Estimates from a network trained on simulations.

* Hf5Sn3 on a GaAs(110) substrate: ML-DFT (r2SCAN) interfacial energy 0.05 J m-2
* P4/nmm LaCuOSe(100) on Fm-3m SrO(100): ML-r2SCAN+rVV10 with HSE06 band edges E_v(LaCuOSe) - E_v(SrO) 1.78 eV
* AlAs0.125Sb0.875/In0.625Al0.375As heterojunction, coherently strained to (110)-oriented GaSb: ML-HSE06 + SOC (remark: this method failed a lab check) E_v(AlAs0.125Sb0.875) - E_v(In0.625Al0.375As) 0.24 eV
* AgAlO2 (Pna21), Mg on Al's site: ML-r2SCAN with HSE06 band edges (remark: further charges may be stable) (0/-) level relative to the valence band maximum 1.31 eV
* In0.3125Al0.6875N/In0.25Ga0.75N heterojunction, coherently strained to (0001)-oriented GaN: ML-HSE06 + SOC (remark: this method failed a lab check) E_v(In0.3125Al0.6875N) - E_v(In0.25Ga0.75N) -0.26 eV
* Li2Mo2O5(SiO3)2 (C2/c): ML-DFT (r2SCAN) hole mass 5.3 m0
* KAuO2(011) on monoclinic BiVO4(110): ML-r2SCAN+rVV10 with HSE06 band edges E_v(KAuO2) - E_v(BiVO4) 0.18 eV
* CdS0.75Te0.25/Hg0.1875Cd0.8125Se0.25Te0.75 on InAs0.8125Sb0.1875(001): ML-HSE06 + SOC (remark: this method failed a lab check) E_v(CdS0.75Te0.25) - E_v(Hg0.1875Cd0.8125Se0.25Te0.75) -0.63 eV
* In0.3125Al0.6875As/Al0.75Ga0.25P heterojunction, coherently strained to (001)-oriented GaAs: ML-HSE06 + SOC (remark: this method failed a lab check) E_v(In0.3125Al0.6875As) - E_v(Al0.75Ga0.25P) 0.51 eV
* Mg3CdO4 (I4/mmm): ML-r2SCAN+D4 bulk modulus B_0 161 GPa
* Al0.52Si0.44Ti0.04O1.74 glass: ML-DFT (r2SCAN) (remark: a learned potential made the glass) formation energy -3.02 eV/atom
* KGd(SeO4)2 (P-3m1): ML-r2SCAN+U bulk modulus B_0 30.7 GPa
* ZrNbNi3B6 (R3c): ML-DFT (r2SCAN) modulus of rigidity 150 GPa
* orthorhombic Ga2SiO5 (Pnma), interstitial Si: ML-r2SCAN with HSE06 band edges (remark: further charges may be stable) (+/0) level relative to the valence band maximum 4.31 eV
* AgNbO3/BiInO3 heterojunction, coherently strained to (001)-oriented BiInO3: an ML model of a dielectric-dependent hybrid + SOC (remark: this method failed a lab check) E_c(BiInO3) - E_c(AgNbO3) 1.05 eV
* monoclinic Ti2CoPt (P2/m): ML-DFT (r2SCAN) ΔH_f -0.63 eV/atom